Task: estimate the ML-r2SCAN meta-GGA result for LaRh (space group P2/m, No. 10) (remark: probably metallic, and in good metals electrons carry most of the heat).
Answer: κ$_{ph}$,min 0.441 W/mK

Task: estimate the ML-r2SCAN meta-GGA result for Pt$_6$GaGe (space group I-42m, No. 121) (remark: probably metallic, and in good metals electrons carry most of the heat).
Answer: κ$_{ph}$,min 0.722 W/mK

Task: estimate the ML-r2SCAN meta-GGA result for ZnRe$_3$N$_6$ (space group P6$_3$/mcm, No. 193) (remark: probably metallic, and in good metals electrons carry most of the heat).
Answer: κ$_{ph}$,min 1.17 W/mK

Q: What does ML-r2SCAN meta-GGA give for Sc$_2$Ni$_2$In (space group Cmmm, No. 65) (remark: probably metallic, and in good metals electrons carry most of the heat)?
A: The κ$_{ph}$,min is 0.86 W/mK.

Q: What does ML-r2SCAN meta-GGA give for Sc3PdC (space group Imma) (remark: probably metallic, and in good metals electrons carry most of the heat)?
A: The κ$_{ph}$,min is 1.02 W/mK.

Task: estimate the ML-r2SCAN+rVV10 result for Sr4SiAs4 (space group P-43n).
Answer: κ$_{ph}$,min 0.587 W/mK

Q: What does ML-r2SCAN meta-GGA give for Ti$_4$CrFe$_5$ (space group Amm2, No. 38) (remark: probably metallic, and in good metals electrons carry most of the heat)?
A: The κ$_{ph}$,min is 1.26 W/mK.

Q: What does ML-r2SCAN meta-GGA give for Rh$_2$AuGe$_4$ (space group I-4, No. 82) (remark: probably metallic, and in good metals electrons carry most of the heat)?
A: The κ$_{ph}$,min is 0.709 W/mK.

Task: estimate the ML-r2SCAN meta-GGA result for Y$_6$C$_2$NS$_3$ (space group P-62m, No. 189) (remark: probably metallic, and in good metals electrons carry most of the heat).
Answer: κ$_{ph}$,min 1.17 W/mK

Task: estimate the ML-r2SCAN meta-GGA result for InFe$_2$S$_3$ (space group P2$_1$/m, No. 11).
Answer: κ$_{ph}$,min 0.440 W/mK

Task: estimate the ML-r2SCAN meta-GGA result for Ba$_5$Y$_2$Al$_2$ZrO$_{13}$ (space group P6$_3$/mmc, No. 194).
Answer: κ$_{ph}$,min 1.05 W/mK

Task: estimate the ML-r2SCAN meta-GGA result for CaYS(BS3) (space group C2/c).
Answer: κ$_{ph}$,min 0.769 W/mK

Task: estimate the ML-r2SCAN meta-GGA result for scandium trihydride (ScH$_3$) (space group P6$_3$cm, No. 185) (remark: probably metallic, and in good metals electrons carry most of the heat).
Answer: κ$_{ph}$,min 2.44 W/mK

Task: estimate the ML-r2SCAN+U result for Cu$_2$Fe$_3$Ti(SbO$_4$)$_6$ (space group P1, No. 1).
Answer: κ$_{ph}$,min 1.55 W/mK

Q: What does ML-r2SCAN meta-GGA give for Y$_{10}$Hf$_3$Zr$_8$Mn$_3$Au$_3$ (space group P4/mbm, No. 127) (remark: probably metallic, and in good metals electrons carry most of the heat)?
A: The κ$_{ph}$,min is 0.550 W/mK.

Task: estimate the ML-r2SCAN meta-GGA result for Ni$_{20}$BiP$_3$Se$_4$ (space group P-3m1, No. 164) (remark: probably metallic, and in good metals electrons carry most of the heat).
Answer: κ$_{ph}$,min 0.96 W/mK

Task: estimate the ML-r2SCAN+rVV10 result for RbLaPo$_2$ (space group R-3m, No. 166).
Answer: κ$_{ph}$,min 0.259 W/mK

Q: What does ML-r2SCAN meta-GGA give for BeCo$_7$Cu$_2$Bi$_3$ (space group C2, No. 5) (remark: probably metallic, and in good metals electrons carry most of the heat)?
A: The κ$_{ph}$,min is 0.637 W/mK.

Q: What does ML-r2SCAN meta-GGA give for Ta5Mn4GeSe16 (space group Pmmn) (remark: probably metallic, and in good metals electrons carry most of the heat)?
A: The κ$_{ph}$,min is 0.472 W/mK.

Q: What does ML-r2SCAN meta-GGA give for ScPdGa (space group I-4m2, No. 119) (remark: probably metallic, and in good metals electrons carry most of the heat)?
A: The κ$_{ph}$,min is 0.762 W/mK.

Q: What does ML-r2SCAN+rVV10 give for UGeTe (space group P4/nmm) (remark: probably metallic, and in good metals electrons carry most of the heat)?
A: The κ$_{ph}$,min is 0.520 W/mK.

Q: What does ML-r2SCAN meta-GGA give for HfMnZn$_{17}$ (space group R3m, No. 160) (remark: probably metallic, and in good metals electrons carry most of the heat)?
A: The κ$_{ph}$,min is 0.92 W/mK.

Task: estimate the ML-r2SCAN meta-GGA result for Zr$_3$Ir$_2$Pd (space group Cmmm, No. 65) (remark: probably metallic, and in good metals electrons carry most of the heat).
Answer: κ$_{ph}$,min 0.626 W/mK

Task: estimate the ML-r2SCAN+U result for Lu$_2$NiO$_4$ (space group Cmc2$_1$, No. 36).
Answer: κ$_{ph}$,min 1.09 W/mK